Estimated by a model fitted to DFT

| Compound | Method | Remark | Work of separation W_sep [J/m^2] |
|---|---|---|---|
| TiO(201̄) [C2/m] with a Cr(100) [Im3̄m] overlayer | ML-r2SCAN+rVV10 | - | 3.5 |
| MgCu₂(100) [Fd3̄m] with a Nb₂Se(001) [C2/m] overlayer | ML-r2SCAN+rVV10 | - | 1.47 |
| In(101) on WSi-terminated W₅Si₃(110) | ML-r2SCAN+rVV10 | this method has passed no lab check, and failed one on pairs that react | 2.55 |
| ThN(100) [Fm3̄m] with a Fe₂B(211) [I4/mcm] overlayer | ML-r2SCAN+rVV10 | - | 2.89 |
| Gd₃NbO₇(010) [Cmcm] with a ScRh₃(100) [Pm3̄m] overlayer | ML-r2SCAN+rVV10 | this method failed a lab check: work of separation | 1.26 |
| LaAlO₃(110) [Pm3̄m] with a Dy₂O₃(110) [Ia3̄] overlayer | ML-r2SCAN+rVV10 | - | 1.73 |
| Pcca BiGaO3(001) on Fd-3m Ge(110) | ML-r2SCAN+rVV10 | - | 1.18 |
| W(110) on VSi2(11−21) (C40 structure) | ML-r2SCAN+rVV10 | this method has passed no lab check, and failed one on pairs that react | 4.81 |
| NbP(101) [I4₁md] with a Nb₃Si₂(110) [P4/mbm] overlayer | ML-r2SCAN+rVV10 | - | 4.24 |
| C(111) [Fd3̄m] with a Zr(0001) [P6₃/mmc] overlayer | ML-r2SCAN+rVV10 | this method failed a lab check: work of separation | 5.76 |
| Ba₄Sb₂O(101) [I4/mmm] with a MgTe₂(100) [Pa3̄] overlayer | ML-r2SCAN+rVV10 | - | 0.76 |
| SrPd₂(110) [Fd3̄m] with a Co₂FeAl(110) [Fm3̄m] overlayer | ML-r2SCAN+rVV10 | - | 2.87 |
| Bi(0001) on TaB(101) | ML-r2SCAN+rVV10 | this method has passed no lab check, and failed one on pairs that react | 1.51 |
| ZnSe₂(100) [Pa3̄] with a PdAs₂(100) [Pa3̄] overlayer | ML-r2SCAN+rVV10 | this method failed a lab check: work of separation | 0.64 |
| LaNi₂(111) [Fd3̄m] with a HoTl(111) [Pm3̄m] overlayer | ML-r2SCAN+rVV10 | - | 2.61 |
| P212121 ZnO2H2(001) on R-3c GaBO3(10-11) | ML-r2SCAN+rVV10 | - | 1.28 |
| CuAu(101) on YTaO₄(1̄11) | ML-r2SCAN+rVV10 | this method failed a lab check: a work of adhesion's change between two substrates | 0.76 |
| ZnS(0001)A [P6₃mc] with a HfSi(001) [Pnma] overlayer | ML-r2SCAN+rVV10 | this method failed a lab check: work of separation | 1.44 |
| ZnGa₂O₄(100) [Fd3̄m] with a TmAu(111) [Pm3̄m] overlayer | ML-r2SCAN+rVV10 | this method failed a lab check: work of separation | 3.51 |
| R-3m Ti5Al2C3(0001) on Pa-3 PdSb2(111) | ML-r2SCAN+rVV10 | - | 3.34 |
| C2/m Ta2Te3(20-1) on Pm-3m TiRu(100) | ML-r2SCAN+rVV10 | - | 1.85 |
| YCrO₃(100) [Pnma] with an YAlO₃(001) [Pnma] overlayer | ML-r2SCAN+rVV10 | - | 3.68 |
| Ca₄As₂O(101) [I4/mmm] with a TaNi₃(010) [Pmmn] overlayer | ML-r2SCAN+rVV10 | this method failed a lab check: work of separation | 2.26 |
| Co(101̄0) [P6₃/mmc] with a Zr₅Te₄(110) [I4/m] overlayer | ML-r2SCAN+rVV10 | - | 2.03 |
| P63mc MoN(10-10) on Pnma GdScO3(100) | ML-r2SCAN+rVV10 | this method failed a lab check: work of separation | 1.97 |
| Ta(100) [Im3̄m] with a CrB₄(001) [Pnnm] overlayer | ML-r2SCAN+rVV10 | - | 4.76 |
| CrO₂(101) [P4₂/mnm] with a FePt(101) [P4/mmm] overlayer | ML-r2SCAN+rVV10 | - | 2.35 |
| P-6m2 TaN(10-10) on Im-3m Mo(110) | ML-r2SCAN+rVV10 | - | 3.59 |
| BaMoO₃(100) [Pm3̄m] with an ErSb(100) [Fm3̄m] overlayer | ML-r2SCAN+rVV10 | - | 1.5 |
| TiN(100) [Fm3̄m] with a HoHg(100) [Pm3̄m] overlayer | ML-r2SCAN+rVV10 | - | 2.2 |
| ZrSe₃(001) [P2₁/m] with a NdTe(100) [Fm3̄m] overlayer | ML-r2SCAN+rVV10 | this method failed a lab check: work of separation | 0.96 |
| CaAgP(101̄0) [P6̄2m] with a TiB₂(0001) [P6/mmm] overlayer | ML-r2SCAN+rVV10 | this method failed a lab check: work of separation | 3.56 |